Surrogate-model predictions for possibly hypothetical materials

ML-r2SCAN run on glassy Ge₀.₁₈P₀.₁₃Te₀.₂₄Se₀.₄₅ (remark: a learned potential made the glass) finished: static relative permittivity εr = 12.6